Machine-learning estimates, not calculations

When a LuRh$_{2}$ (111) (Fd-3m)/ZnSiO$_{3}$ (100) (C2/c) stack is calculated with surrogate r2SCAN+rVV10 (remark: this method failed a lab check: work of separation), the ideal work of separation is 3.63 J m⁻².

When I4/mcm Fe2B(001) on Fm-3m RbBr(100) is calculated with surrogate r2SCAN+rVV10 (remark: this method failed a lab check: work of separation), the ideal work of separation is 0.13 J m⁻².

When a Ga$_{2}$O$_{3}$ (01-12) (R-3c)/FeSe$_{2}$ (010) (Pnnm) stack is calculated with surrogate r2SCAN+rVV10, the ideal work of separation is 0.99 J m⁻².

We ran surrogate r2SCAN+rVV10 on a Ho (10-11) (P6$_{3}$/mmc)/NbB$_{2}$ (0001) (P6/mmm) stack and found that its ideal work of separation is 4.26 J m⁻².

When a SrWO$_{4}$ (101) (I4$_{1}$/a)/CsICl$_{2}$ (01-12) (R-3m) stack is calculated with surrogate r2SCAN+rVV10, the ideal work of separation is 0.3 J m⁻².

When an YGa$_{2}$ (10-11) (P6/mmm)/Hf (10-10) (P6$_{3}$/mmc) stack is calculated with surrogate r2SCAN+rVV10, the ideal work of separation is 2.95 J m⁻².

When an Au (111) (Fm-3m)/SnSb$_{2}$Te$_{4}$ (0001) (R-3m) stack is calculated with surrogate r2SCAN+rVV10 (remark: this method failed a lab check: work of separation), the ideal work of separation is 0.76 J m⁻².

We ran surrogate r2SCAN+rVV10 on P63/mmc Sc2O2S(0001) on F-43m InAs(110) and found that its ideal work of separation is 0.31 J m⁻².

We ran surrogate r2SCAN+rVV10 on Fm-3m Ir2P(100) on P-31m BaSb2O6(10-12) (remark: this method failed a lab check: work of separation) and found that its ideal work of separation is 1.71 J m⁻².

We ran surrogate r2SCAN+rVV10 on a Ti (0001)/MgWO$_{4}$ (010) stack (remark: this method failed a lab check: a work of adhesion's change between two substrates) and found that its ideal work of separation is 3.25 J m⁻².

We ran surrogate r2SCAN+rVV10 on a NbIr (110) (P4/mmm)/WB (112) (I4$_{1}$/amd) stack and found that its ideal work of separation is 5.11 J m⁻².

When a WB (001) (I4$_{1}$/amd)/CuSbS$_{2}$ (001) (Pnma) stack is calculated with surrogate r2SCAN+rVV10 (remark: this method failed a lab check: work of separation), the ideal work of separation is 1.47 J m⁻².

When an Ir (100) (Fm-3m)/Ta$_{3}$Al$_{2}$C (100) (P4$_{1}$32) stack is calculated with surrogate r2SCAN+rVV10, the ideal work of separation is 5.8 J m⁻².

When a TmAu (110) (Pm-3m)/FePt (001) (P4/mmm) stack is calculated with surrogate r2SCAN+rVV10, the ideal work of separation is 3.56 J m⁻².

When Cmcm NiB(111) on Im-3m Fe(110) is calculated with surrogate r2SCAN+rVV10, the ideal work of separation is 4.73 J m⁻².

When a LaMg$_{2}$ (110) (Fd-3m)/ZrW$_{2}$ (110) (Fd-3m) stack is calculated with surrogate r2SCAN+rVV10, the ideal work of separation is 3.18 J m⁻².

When a Cu$_{2}$ZnGeTe$_{4}$ (100) (I-4)/TiPtGe (100) (F-43m) stack is calculated with surrogate r2SCAN+rVV10, the ideal work of separation is 1.67 J m⁻².

When a TaN (11-20) (P-6m2)/InAs (111)A (F-43m) stack is calculated with surrogate r2SCAN+rVV10 (remark: this method failed a lab check: work of separation), the ideal work of separation is 1.74 J m⁻².

We ran surrogate r2SCAN+rVV10 on a HfN (100) (Fm-3m)/NaF (100) (Fm-3m) stack (remark: this method failed a lab check: work of separation) and found that its ideal work of separation is 1.53 J m⁻².

When a NiSi$_{2}$ (110) (Fm-3m)/MnPt (101) (P4/mmm) stack is calculated with surrogate r2SCAN+rVV10, the ideal work of separation is 3.21 J m⁻².

When a Ta (110) (Im-3m)/ZrTe$_{5}$ (021) (Cmcm) stack is calculated with surrogate r2SCAN+rVV10, the ideal work of separation is 2.26 J m⁻².

When Pm-3m ScPt3(100) on P63/mmc Zr(10-11) is calculated with surrogate r2SCAN+rVV10, the ideal work of separation is 5.38 J m⁻².

We ran surrogate r2SCAN+rVV10 on a ZrTe$_{3}$ (10-1) (P2$_{1}$/m)/HgPo (110) (Fm-3m) stack and found that its ideal work of separation is 0.71 J m⁻².

We ran surrogate r2SCAN+rVV10 on a Li$_{3}$As (0001) (P6$_{3}$/mmc)/Al$_{4}$C$_{3}$ (0001) (R-3m) stack and found that its ideal work of separation is 0.66 J m⁻².